Estimated by a model fitted to DFT

silicon, Se in place of one Si atom next to a Be interstitial by estimated HSE06 -> complex binding energy for total charge +2 0.82 eV
cubic GaAs, nearest-neighbour configuration of a single Se atom replacing As and the As vacancy by ML-predicted HSE06 -> binding energy for E_F pinned at mid-gap 0.35 eV
HfZrO4 [Pc], C substituting for O beside Ba replacing a Zr atom, an ordered alloy by estimated HSE06 -> charge-conserving binding energy for Ba_Zr(-2) + C_O(-2) → Ba_Zr–C_O(-4) -1.24 eV
4H-SiC [P63mc], S_C-Na_i complex by ML-predicted HSE06 -> energy released by the reaction S_C(+1) + Na_i(+1) → S_C–Na_i(+2) -0.25 eV
diamond, Sn_C-O_i pair by estimated HSE06 -> complex binding energy, Sn_C(0) + O_i(-2) → Sn_C–O_i(-2) 1.41 eV
cubic BAs [F-43m], Cl on As's site next to Sc on B's site by ML-estimated HSE06 -> binding energy associated with Cl_As(+2) + Sc_B(0) → Cl_As–Sc_B(+2) 0.85 eV
wurtzite AlN, Hf_Al-La_Al pair by estimated HSE06 -> binding energy when E_F lies at the conduction band's bottom 0.61 eV
cubic Sc2O3 [Ia-3], complex of Ti in place of one Sc atom and a N atom at an interstitial site by surrogate HSE06 -> complex binding energy with E_F at mid-gap 0.91 eV
alpha-quartz SiO2, substitutional B on the Si site and the N_i defect side by side by estimated HSE06 -> pair binding energy (B_Si(0) + N_i(+1) → B_Si–N_i(+1)) 2.95 eV
rhombohedral LaAlO3 [R-3c], nearest-neighbour configuration of C on the La sublattice and Hf substituting for Al by ML-predicted HSE06 -> complex binding energy for total charge +4 0.17 eV
wurtzite ZnO [P63mc], Re in place of one Zn atom beside As at an O site by ML-estimated HSE06 -> binding energy in the neutral charge state 2.19 eV
diamond-cubic Ge [Fd-3m], nearest-neighbor pair of a K_i interstitial and Si substituting for Ge by ML-HSE06 -> binding energy for E_F pinned at the valence band's top 0.03 eV
β-Ga2O3, Mo atom occupying a Ga site next to a Cl_i interstitial by ML-predicted HSE06 -> binding energy (positive if they attract) (Mo_Ga(+1) + Cl_i(+1) → Mo_Ga–Cl_i(+2)) 0.01 eV
HfO2 [Pca21], complex of the O monovacancy and one Li atom in place of a host Hf atom at nearest-neighbour separation by estimated HSE06 -> charge-neutral pair binding energy 6.63 eV
zinc-blende SiGe [F-43m], vacancy on the Ge site next to an extra, interstitial Cr atom, an ordered alloy by surrogate HSE06 -> binding energy for v_Ge(-2) + Cr_i(+1) → v_Ge–Cr_i(-1) 2.82 eV
monoclinic ZrO2, nearest-neighbor pair of La at a Zr site and In on the Zr site by estimated HSE06 -> binding energy (Fermi level at the host's own trapped hole's level) 0.98 eV
theta-Al2O3, Be-on-Al substitution and the Cu interstitial side by side by ML-HSE06 -> binding energy associated with Be_Al(-1) + Cu_i(+2) → Be_Al–Cu_i(+1) 1.92 eV
wurtzite GaN, Br replacing a N atom next to a F_N substitution by ML-HSE06 -> complex binding energy, Br_N(+2) + F_N(+2) → Br_N–F_N(+4) -1.42 eV
tetragonal SrTiO3 [I4/mcm], Hf substituting for Ti next to W substituting for Ti by surrogate HSE06 -> fixed-charge binding energy for Hf_Ti(0) + W_Ti(+1) → Hf_Ti–W_Ti(+1) -0.1 eV
rutile GeO2, Ba at a Ge site paired with substitutional S on the O sublattice by surrogate HSE06 -> neutral complex dissociation energy 1.74 eV
InGaZnO4 [P2/m], Nb-on-Zn substitution adjacent to Si occupying one Ga site, an ordered alloy by estimated HSE06 -> binding energy (positive if they attract) (Nb_Zn(+1) + Si_Ga(+1) → Nb_Zn–Si_Ga(+2)) -0.19 eV
hexagonal BN, C substituting for B next to a Li interstitial by surrogate HSE06 -> binding energy, neutral complex from neutral partners 1.91 eV
ceria (CeO2) [Fm-3m], Al at a site normally held by Ce with the Ni interstitial as its nearest neighbour by ML-predicted HSE06 -> E_B (neutral) 2.97 eV
2H-MoS2, boron atom occupying a molybdenum site next to the molybdenum vacancy by ML-HSE06 -> energy lowering upon pairing, B_Mo(-2) + v_Mo(-1) → B_Mo–v_Mo(-3) 0.65 eV